ML-r²SCAN gives Pd6Ga2S9 (F222) a formation energy of -0.56 eV atom⁻¹.
ML-r²SCAN gives Sr8BiSb7Au16 (Pmma) a formation energy of -0.71 eV atom⁻¹.